formula, symmetry, method, bulk modulus [GPa]
HfTaSnGeP2, Pmmm, ML-DFT (PBEsol), 131
Ti2B4O9, P-1, ML-r²SCAN+U, 136
ZrSc2NbCu2Pd2, P3m1, ML-r2SCAN meta-GGA, 129
Y3Sc9Al8Pd4Au12, C2/m, ML-r2SCAN meta-GGA, 115
Ba3VBS7, Pnma, ML-r²SCAN+rVV10, 38.2
Li3ZrNi6C6, P312, ML-r2SCAN meta-GGA, 144
LaIn(PO4)2, P-3, ML-r2SCAN meta-GGA, 63
CuNiSb4O12, P1, ML-r²SCAN+U, 175
K3Bi2HO3, C2221, ML-r²SCAN+rVV10, 25.1
Co2VO5, Pnnm, ML-r2SCAN meta-GGA, 117
Ba3VO4(AsO4), R3m, ML-r²SCAN+U, 68
Ti4TaGe3, I4/mcm, ML-DFT (PBEsol), 156
Ca2AsO3N, Pnma, ML-r²SCAN+rVV10, 97
LaPd6Si3, P4/mmm, ML-r2SCAN meta-GGA, 151
BaGa2GeTe6, P-62m, ML-r2SCAN meta-GGA, 22.4
Tl4UO5, I4/m, ML-r2SCAN meta-GGA, 39.7